Surrogate-model predictions

crystal	symmetry	case	method	result
zinc-blende GaAs	-	substitutional P on the Ga site as a nearest neighbour of Al on the Ga sublattice	surrogate HSE06	binding energy with pair and constituents neutral 0.11 eV
α-quartz SiO2	P3221	interstitial Cu next to interstitial Na	surrogate HSE06	binding energy (positive if they attract) (Cu_i(-1) + Na_i(+1) → Cu_i–Na_i(0)) 1.8 eV
diamond cubic Si	-	Ag_Si-Pt_Si complex	ML-HSE06	binding energy (positive if they attract) (Ag_Si(-1) + Pt_Si(0) → Ag_Si–Pt_Si(-1)) 1.72 eV
ZrSiO4	I41/amd	nearest-neighbor pair of Zn at a Zr site and a Li atom occupying a Zr site	ML-HSE06	charge-conserving binding energy for Li_Zr(-3) + Zn_Zr(-2) → Li_Zr–Zn_Zr(-5) -1.63 eV
wurtzite ZnO	P63mc	interstitial C beside a Sn_Zn substitution	ML-HSE06	binding energy (attraction positive) for Sn_Zn(+2) + C_i(+2) → Sn_Zn–C_i(+4) -1.95 eV
HfO2	Pca21	nearest-neighbour configuration of the W_Hf substitutional defect and Sc at a site normally held by Hf	ML-HSE06	binding energy (positive if they attract) (Sc_Hf(-1) + W_Hf(0) → Sc_Hf–W_Hf(-1)) 0.04 eV
Hf0.5Zr0.5O2 in hafnia's polar orthorhombic form, with Hf and Zr in alternate (001) planes	-	substitutional Be on the Zr site in the first coordination shell of substitutional Si on the Hf site	surrogate HSE06	complex binding energy, Be_Zr(0) + Si_Hf(0) → Be_Zr–Si_Hf(0) 1.16 eV
SiGe, ordered as zinc blende (the real alloy is random)	-	Ga atom occupying a Si site beside C replacing a Si atom	ML-estimated HSE06	fixed-charge binding energy (q = -1) 0.09 eV
beta-Ga2O3	C2/m	As in place of one O atom next to a H_i interstitial	ML-estimated HSE06	equilibrium binding energy at the conduction band's bottom 0.85 eV
tetragonal SrTiO3	-	substitutional C on the O site in the first coordination shell of an interstitial F atom	surrogate HSE06	binding energy, neutral complex from neutral partners 2.5 eV
wurtzite GaN	P63mc	complex of C substituting for N and the F interstitial at nearest-neighbour separation	ML-estimated HSE06	neutral complex dissociation energy 1.78 eV
4H-SiC	P63mc	B on C's site next to Sc on C's site	ML-estimated HSE06	binding energy, neutral complex from neutral partners 1.63 eV
rutile GeO2	-	interstitial Li beside Se in place of one O atom	ML-HSE06	reaction energy gain for Se_O(+1) + Li_i(+1) → Se_O–Li_i(+2) -0.15 eV
Ge-I	-	nearest-neighbour configuration of the Ge monovacancy and interstitial Cl	surrogate HSE06	binding energy (positive if they attract) (between neutral defects) 2.54 eV
wurtzite AlN	P63mc	nearest-neighbour configuration of one As atom in place of a host Al atom and a single Na interstitial	ML-estimated HSE06	binding energy of the -2 complex 2.06 eV
rutile SnO2	-	Se_O-W_Sn complex	ML-estimated HSE06	reaction energy gain for Se_O(+2) + W_Sn(+2) → Se_O–W_Sn(+4) -1.06 eV
anatase (TiO2)	-	C occupying one Ti site paired with a single Be interstitial at nearest-neighbour distance	estimated HSE06	energy lowering upon pairing, C_Ti(0) + Be_i(+2) → C_Ti–Be_i(+2) 0.93 eV
bulk 2H-MoS2	-	Cl_S-Si_Mo complex	estimated HSE06	binding energy, neutral complex from neutral partners 1.45 eV
zinc-blende ZnSe	-	O_i defect paired with an interstitial H atom at nearest-neighbour distance	ML-HSE06	charge-neutral pair binding energy 0.34 eV
bulk hexagonal BN	-	Ta atom occupying a B site next to a W_B substitution	ML-estimated HSE06	reaction energy gain for Ta_B(+1) + W_B(+1) → Ta_B–W_B(+2) 0.27 eV
hexagonal La2O3	-	O on the La site beside Al on the La site	estimated HSE06	binding energy (positive if they attract) (Al_La(0) + O_La(-3) → Al_La–O_La(-3)) 0.57 eV
Si2N2O	Cmc21	nearest-neighbor pair of interstitial Cr and Se replacing a N atom	ML-HSE06	association energy for Se_N(+1) + Cr_i(0) → Se_N–Cr_i(+1) 0.49 eV
hafnon, HfSiO4	-	complex of the Cl_O substitutional defect and Ge occupying one Hf site at nearest-neighbour separation	ML-predicted HSE06	binding energy of the pair in charge state -1 1.64 eV
rhombohedral perovskite LaAlO3	-	indium atom occupying a lanthanum site paired with a nitrogen atom occupying an oxygen site	ML-estimated HSE06	complex binding energy for total charge -1 0.23 eV
InGaZnO4	P2/m	Si on In's site next to Ta on Zn's site, an ordered alloy	ML-estimated HSE06	binding energy of the complex formed via Si_In(+1) + Ta_Zn(+1) → Si_In–Ta_Zn(+2) -0.09 eV
fluorite CeO2	-	complex of Ge on the Ce sublattice and Sn occupying one Ce site at nearest-neighbour separation	ML-HSE06	binding energy for all-neutral constituents 0.29 eV
cubic AlAs	-	Nb replacing an Al atom beside Be substituting for Al	ML-estimated HSE06	fixed-charge binding energy for Be_Al(-1) + Nb_Al(0) → Be_Al–Nb_Al(-1) 0.09 eV
bixbyite In2O3	-	N_O substitutional defect as a nearest neighbour of Cu at an interstitial site	estimated HSE06	energy released by the reaction N_O(+4) + Cu_i(+2) → N_O–Cu_i(+6) -2.39 eV
θ-Al2O3	C2/m	Ge_Al-Mn_i pair	surrogate HSE06	binding energy (positive if they attract) (between neutral defects) 1.1 eV
diamond	-	nearest-neighbour pair of interstitial Ni and one Sn atom in place of a host C atom	estimated HSE06	binding energy (positive if they attract) (Sn_C(0) + Ni_i(+1) → Sn_C–Ni_i(+1)) 0.38 eV
β-Si3N4	P63/m	Te_N-Cr_i pair	ML-predicted HSE06	energy lowering upon pairing, Te_N(+1) + Cr_i(+1) → Te_N–Cr_i(+2) -0.27 eV
cubic Sc2O3	Ia-3	extra, interstitial beryllium atom beside a bromine atom occupying an oxygen site	surrogate HSE06	charge-neutral pair binding energy 0.55 eV